Estimated by a model fitted to DFT

estimated HSE06 predicts that Cu substituting for C and the Cu_i defect on neighbouring sites in 4H-SiC [P63mc] has a binding energy (Fermi level at the valence band's top) of 0.36 eV.
ML-estimated HSE06 gives Sn on Hf's site next to interstitial N in monoclinic HfO2 (remark: shallow levels aren't counted) a -1/-3 transition level relative to the CBM (downward) of 2.02 eV.
ML-HSE06 predicts that the nearest-neighbour pair of Sn at a site normally held by Ga and Zr occupying one Ga site in wurtzite GaN [P63mc] has a binding energy associated with Sn_Ga(+1) + Zr_Ga(+1) + e⁻ → Sn_Ga–Zr_Ga(+1) of -0.31 eV.
surrogate HSE06 predicts that the nearest-neighbour configuration of a single K interstitial and one Ba atom in place of a host Zr atom in monoclinic ZrO2 has a pair binding energy at total charge +1 of 0.45 eV.
surrogate HSE06 predicts that a Sc_Al substitution next to a Ni_i interstitial in wurtzite AlN [P63mc] (remark: shallow levels aren't counted) has an energy of the 0/-1 transition above the valence band top of 5.3 eV.
ML-HSE06 gives the Be_Al-Cu_i complex in α-Al2O3 a charge-conserving binding energy for Be_Al(0) + Cu_i(+2) → Be_Al–Cu_i(+2) of 1.74 eV.